Estimates, from a fitted model

Keep in mind that the ML-estimated band-gap energy of ZrMg3Br6O2 is 5.73 electron-volts.
At room temperature the ML-estimated enthalpy of formation from the elements of MnOS₃ is approximately -0.66 eV per atom.
// GaSb₀.₃₈As₀.₆₂: ML-estimated band gap is 0.56 electron volts
ML-estimated bandgap of BaSb₁.₈₈Os₀.₁₂O₆ at 300 K: 3.35 electron-volts
props['Rb₂NaCaF₆ (R-3m)']['ML-estimated lattice constant c'] = '11.66 Angstrom'
AlSb₀.₉₂P₀.₀₈ [F-43m]'s ML-estimated E_g is 1.6 electronvolts.
The ML-estimated elastic stiffness constant C44 of Nd2Hf2S2O5 is close to 61 GPa.
Typical value at room temperature, ML-estimated volume per atom of H₄AlCoNF₆: 9.5 Å³
As for RbAsCSe, its ML-estimated melting point T_m is 638 K.
The room-temperature ML-estimated fundamental gap for Pb0.8Ba0.2Se is approximately 0.86 eV.
Quick answer: H₃Sb has a room-temperature ML-estimated modulus of rigidity of 2.63 GPa.
Panel (b): WRh₂O₆ (P4₂/mnm), room-temperature ML-estimated lattice parameter a 0.445 nm.